crystalline TiWN2/a-HfSiO4 stack, interfacial oxygen 4.5 nm⁻² by ML-DFT (r2SCAN) (remark: a learned potential made the glass) -> work per unit area to separate the interface without relaxation 2.91 J m⁻²
largely disordered Cr3Zr/a-HfO2 stack by ML-DFT (r2SCAN) (remark: a learned potential made the glass) -> work per unit area to separate the interface without relaxation 3.87 J m⁻²
crystalline W3Ta on amorphous HfO2 with 4.5 O/nm² between them by ML-DFT (r2SCAN) (remark: a learned potential made the glass) -> work per unit area to separate the interface without relaxation 3.35 J m⁻²
crystalline PdRu/a-HfO2 stack, interfacial oxygen 4.5 nm⁻² by ML-DFT (r2SCAN) (remark: a learned potential made the glass) -> work per unit area to separate the interface without relaxation 1.98 J m⁻²
Ca3Mo on amorphous SiO2 by ML-DFT (r2SCAN) (remark: a learned potential made the glass) -> work per unit area to separate the interface without relaxation 3.06 J m⁻²
crystalline Mo3W/a-ZrO2 stack, interfacial oxygen 2 nm⁻² by ML-DFT (r2SCAN) (remark: a learned potential made the glass) -> work per unit area to separate the interface without relaxation 2.98 J m⁻²
largely disordered LuCr/a-Al2O3 stack by ML-DFT (r2SCAN) (remark: a learned potential made the glass) -> work per unit area to separate the interface without relaxation 4.22 J m⁻²
MnZr on amorphous Al2O3 with 2 O/nm² between them by ML-DFT (r2SCAN) (remark: a learned potential made the glass) -> work per unit area to separate the interface without relaxation 3.06 J m⁻²
largely disordered PtTl/a-HfO2 stack by ML-DFT (r2SCAN) (remark: a learned potential made the glass) -> work per unit area to separate the interface without relaxation 0.58 J m⁻²
LuNb on amorphous Al2O3 by ML-DFT (r2SCAN) (remark: a learned potential made the glass) -> work per unit area to separate the interface without relaxation 3.57 J m⁻²
SrCo/a-HfO2 stack by ML-DFT (r2SCAN) (remark: a learned potential made the glass) -> work per unit area to separate the interface without relaxation 2.36 J m⁻²
Ta3Re/a-ZrO2 stack by ML-DFT (r2SCAN) (remark: a learned potential made the glass) -> work per unit area to separate the interface without relaxation 3.70 J m⁻²
PtZr/a-Al2O3 stack by ML-DFT (r2SCAN) (remark: a learned potential made the glass) -> work per unit area to separate the interface without relaxation 2.83 J m⁻²
largely disordered SnTa/a-ZrO2 stack by ML-DFT (r2SCAN) (remark: a learned potential made the glass) -> work per unit area to separate the interface without relaxation 1.22 J m⁻²
Ga3Mg on amorphous ZrO2 with 4.5 O/nm² between them by ML-DFT (r2SCAN) (remark: a learned potential made the glass) -> work per unit area to separate the interface without relaxation 3.23 J m⁻²
AuNi on amorphous ZrO2 by ML-DFT (r2SCAN) (remark: a learned potential made the glass) -> work per unit area to separate the interface without relaxation 1.06 J m⁻²
Al3Ni/a-Al2O3 stack, interfacial oxygen 4.5 nm⁻² by ML-DFT (r2SCAN) (remark: a learned potential made the glass) -> work per unit area to separate the interface without relaxation 2.55 J m⁻²
Zn3Al/a-HfO2 stack, interfacial oxygen 4.5 nm⁻² by ML-DFT (r2SCAN) (remark: a learned potential made the glass) -> work per unit area to separate the interface without relaxation 3.45 J m⁻²
W3Nb on amorphous HfO2 with 4.5 O/nm² between them by ML-DFT (r2SCAN) (remark: a learned potential made the glass) -> work per unit area to separate the interface without relaxation 3.37 J m⁻²
HfBa on amorphous ZrO2 by ML-DFT (r2SCAN) (remark: a learned potential made the glass) -> work per unit area to separate the interface without relaxation 2.82 J m⁻²
Zr3Si on amorphous SiO2 by ML-DFT (r2SCAN) (remark: a learned potential made the glass) -> work per unit area to separate the interface without relaxation 2.38 J m⁻²
crystalline Ta3Pt/a-SiO2 stack by ML-DFT (r2SCAN) (remark: a learned potential made the glass) -> work per unit area to separate the interface without relaxation 2.40 J m⁻²
Co3Cr/a-HfO2 stack, interfacial oxygen 7 nm⁻² by ML-DFT (r2SCAN) (remark: a learned potential made the glass) -> work per unit area to separate the interface without relaxation 2.63 J m⁻²
AgY/a-ZrO2 stack by ML-DFT (r2SCAN) (remark: a learned potential made the glass) -> work per unit area to separate the interface without relaxation 3.72 J m⁻²
Cr3Ca/a-HfO2 stack by ML-DFT (r2SCAN) (remark: a learned potential made the glass) -> work per unit area to separate the interface without relaxation 2.87 J m⁻²
Ni3Sb/a-ZrO2 stack by ML-DFT (r2SCAN) (remark: a learned potential made the glass) -> work per unit area to separate the interface without relaxation 0.59 J m⁻²
crystalline Mn3Al/a-ZrO2 stack by ML-DFT (r2SCAN) (remark: a learned potential made the glass) -> work per unit area to separate the interface without relaxation 2.57 J m⁻²
crystalline Cd/a-HfO2 stack, interfacial oxygen 2 nm⁻² by ML-DFT (r2SCAN) (remark: a learned potential made the glass) -> work per unit area to separate the interface without relaxation 2.00 J m⁻²
AuW/a-ZrO2 stack by ML-DFT (r2SCAN) (remark: a learned potential made the glass) -> work per unit area to separate the interface without relaxation 1.12 J m⁻²
crystalline Ta3Al/a-ZrO2 stack, interfacial oxygen 7 nm⁻² by ML-DFT (r2SCAN) (remark: a learned potential made the glass) -> work per unit area to separate the interface without relaxation 2.78 J m⁻²
crystalline TiW/a-HfSiO4 stack by ML-DFT (r2SCAN) (remark: a learned potential made the glass) -> work per unit area to separate the interface without relaxation 2.83 J m⁻²
Ir3Zr/a-Al2O3 stack by ML-DFT (r2SCAN) (remark: a learned potential made the glass) -> work per unit area to separate the interface without relaxation 2.33 J m⁻²